Calculated results with some random noise added

Compound, System, Method, Remark, ε(3−/−) − Ev [eV]
α-Al2O3, pair made of a substitutional calcium impurity at the aluminum site and a substitutional gallium impurity at the aluminum site (Ca_{Al}–Ga_{Al}), approximate HSE, some electrons of Ca_Al–Ga_Al(-3) may be the host's own, 8.18